Machine-learning estimates, not calculations

When Pm-3m HoRh(100) on I41/amd YSi2(001) is calculated with ML-r²SCAN+rVV10, the work of separation (WoS) is 4.1 J/m2.

We ran ML-r²SCAN+rVV10 on orthorhombic LaAsTe(001) deposited on orthorhombic Cu$_{3}$PSe$_{4}$(010) and found that its work of separation (WoS) is 0.64 J/m2.

When a film of Li(110) on Sn-ended CaSnO$_{3}$(010) is calculated with ML-r²SCAN+rVV10 (remark: this method failed a lab check: a work of adhesion's change between two substrates), the interfacial cleavage energy is 3.14 J/m2.

When cubic Cu(100) deposited on trigonal Mg$_{3}$Nb$_{6}$O$_{11}$(11-20) is calculated with ML-r²SCAN+rVV10 (remark: this method failed a lab check: work of separation), the work of separation (WoS) is 1.55 J/m2.

When Im-3m Ta(110) on P42/mnm GeO2(100) is calculated with ML-r²SCAN+rVV10 (remark: this method failed a lab check: work of separation), the work of separation (WoS) is 4.05 J/m2.

When cubic MnS(100) deposited on cubic Gd$_{2}$Sn$_{2}$O$_{7}$(110) is calculated with ML-r²SCAN+rVV10, the work of separation (WoS) is 0.99 J/m2.

We ran ML-r²SCAN+rVV10 on hexagonal Zn(0001) deposited on cubic HfIr$_{3}$(100) and found that its work of separation (WoS) is 4.14 J/m2.

We ran ML-r²SCAN+rVV10 on rhombohedral Ni$_{3}$S$_{2}$(10-11) deposited on cubic Cu$_{3}$TaS$_{4}$(100) (remark: this method failed a lab check: work of separation) and found that its work of separation (WoS) is 1.15 J/m2.

When Pm-3m HoRh(110) on R3m InSe(0001) is calculated with ML-r²SCAN+rVV10 (remark: this method failed a lab check: work of separation), the work of separation (WoS) is 1.34 J/m2.

When tetragonal In(001) deposited on cubic PbS(100) is calculated with ML-r²SCAN+rVV10 (remark: this method failed a lab check: work of separation), the work of separation (WoS) is 0.56 J/m2.

When Pm-3m NbIr3(100) on Pnma NiSi(001) is calculated with ML-r²SCAN+rVV10, the work of separation (WoS) is 4.63 J/m2.

We ran ML-r²SCAN+rVV10 on Pm-3m RuAl(100) on P6/mmm MgB2(10-10) and found that its work of separation (WoS) is 7.48 J/m2.

When a film of Sb(0001) on PtSi(011) is calculated with ML-r²SCAN+rVV10 (remark: this method has passed no lab check, and failed one on pairs that react), the interfacial cleavage energy is 0.88 J/m2.

When cubic Ir(110) deposited on cubic TmIn$_{3}$(111) is calculated with ML-r²SCAN+rVV10, the work of separation (WoS) is 3.89 J/m2.

We ran ML-r²SCAN+rVV10 on hexagonal Na$_{3}$Sb(0001) deposited on cubic ZnSe$_{2}$(100) and found that its work of separation (WoS) is 0.53 J/m2.

We ran ML-r²SCAN+rVV10 on cubic Cu$_{3}$Au(111) deposited on rhombohedral MoS$_{2}$(0001) (remark: this method failed a lab check: work of separation) and found that its work of separation (WoS) is 0.94 J/m2.